Predictions of a model fitted to DFT for known or invented materials.

When UScBa₂O₆ (Fm-3m) is calculated with ML-HSE06, the estimated lowest direct bandgap is 4.01 eV.
When ZnMgK₂P₂ (Ibam) is calculated with ML-r2SCAN, the estimated lowest direct bandgap is 1.91 eV.
We ran ML-r2SCAN on NbK₄Sb₃O₁₂ (Pbca) and found that its estimated lowest direct bandgap is 2.78 eV.
We ran ML-HSE06 on PdZrF₆ (P-1) and found that its estimated lowest direct bandgap is 4.14 eV.
When CdNdO₂Cl (P2₁/m) is calculated with ML-r2SCAN+rVV10 (remark: 4f levels left out), the estimated lowest direct bandgap is 3.59 eV.
When V₆BaS₁₆ (Cm) is calculated with ML-r2SCAN+U, the estimated lowest direct bandgap is 0.65 eV.
We ran ML-HSE06 on LiNdMo2O8 (P1) (remark: 4f levels left out) and found that its estimated lowest direct bandgap is 4.91 eV.
When Ag₄Ga₂In₆Sb₃Te₈As (P-1) is calculated with ML-HSE06, the estimated lowest direct bandgap is 0.84 eV.
We ran ML-HSE06 on Fe₃CoCs₃O₈ (P1) and found that its estimated lowest direct bandgap is 2.95 eV.
When Sr₄Ce₄O₁₃ (Pm) is calculated with ML-HSE06, the estimated lowest direct bandgap is 3.81 eV.
We ran ML-r2SCAN on TiSc₃Mg₂S₈ (R-3m) and found that its estimated lowest direct bandgap is 0.48 eV.
When In₃Sc₂Li₁₃O₁₄ (P4/nbm) is calculated with ML-HSE06, the estimated lowest direct bandgap is 4.47 eV.
When V₆H₁₃Cl₂Fe₂NO₁₁ (Cc) is calculated with ML-r2SCAN+U+rVV10, the estimated lowest direct bandgap is 1.07 eV.
When ScAg₂SbO₅ (C2/c) is calculated with ML-r2SCAN+rVV10, the estimated lowest direct bandgap is 1.31 eV.
We ran ML-HSE06 on CuYSrS₃ (Cmcm) and found that its estimated lowest direct bandgap is 2.53 eV.
We ran ML-r2SCAN+D4 on Sc2CdS4 (R-3m) and found that its estimated lowest direct bandgap is 2.09 eV.